Read every value below as a machine-learned estimate of what the stated method would give, not as a calculation or measurement. Some random noise has been added.

The total binding energy (energy released on assembling the neutral cluster from isolated neutral defects) obtained with surrogate HSE06 for the vacancy-centred AlSe2V cluster in germanium (Ge) is about 5.1 eV.
Surrogate HSE06 total cluster binding energy for a vacancy decorated with three Se and one Zn on adjacent substitutional sites in diamond cubic Si (Fd3̄m) (remark: all defects neutral): 9.7 eV.
Question: For the Zn_i defect trapped by a single GaV defect in Si (silicon), what is the trap binding energy (last interstitial only, all species neutral, positive if trapped) in surrogate HSE06? Answer: about 4.46 eV.
We consider an In_{Si}-C_{i} pair in zincblende SiGe (ordered alloy structure), for which the surrogate HSE06 pairing energy (neutral pair from neutral constituents, energy cost of separating the pair) is 0.9 eV.
Going by surrogate HSE06, the pairing energy (neutral pair from neutral constituents, isolated defects minus complex) for Li on Ge's site next to Sr on Ge's site in diamond-cubic Ge (Fd-3m) should be 2.8 eV.
Surrogate HSE06 interstitial-to-cluster binding energy for one Nb atom in an interstitial position held at a single GaV defect in diamond cubic Si (Fd-3m) (remark: all defects neutral): 2.7 eV.
The surrogate HSE06 value of the binding energy Eb for neutral defects (positive means attraction) for a defect pair of a substitutional Au dopant and an interstitial C atom in diamond-cubic germanium is 1.3 eV.
Surrogate HSE06 complex binding energy (neutral defects, > 0 is attractive) for a Ba_Si-C_Si pair in Si: 1.4 eV.
The value we adopt for the surrogate HSE06 binding energy (positive if they attract) (between neutral defects) of Ag_{Ge}–Sr_{Ge} in zincblende SiGe (F-43m, ordered alloy) is 1.3 eV.
Note on the manganese–gallium complex (Mn(Si)–Ga(Si)) in zincblende GeSi (F-43m, no. 216, long-range-ordered alloy): binding energy of the complex (positive means attraction) for neutral pair from neutral constituents with surrogate HSE06 is about 0.3 eV.
The surrogate HSE06 binding energy (energy cost of separating the pair) for neutral pair from neutral constituents for a defect pair of Pt at a substitutional site and S at a substitutional site in Ge is 1.3 eV.
Our surrogate HSE06 estimate of the capture energy (drop in energy on adding one neutral interstitial to the neutral cluster) for diamond cubic Si containing interstitial W attached to a single Te2V defect is 2.31 eV.
The entry for a single Sb3BV defect in diamond cubic Si (Fd-3m) records the surrogate HSE06 total binding energy (energy released on assembling the neutral cluster from isolated neutral defects) as 5.8 eV.
